Predictions of a model fitted to DFT (not first-principles results)

According to ML-r2SCAN+rVV10, glassy Si0.7B0.2Ti0.1O1.9 (remark: a learned potential made the glass) has an energy of formation of -2.92 eV per atom.
According to ML-r2SCAN+rVV10, glassy Hf0.75Al0.21Ta0.04O1.915 (remark: a learned potential made the glass) has an energy of formation of -3.61 eV per atom.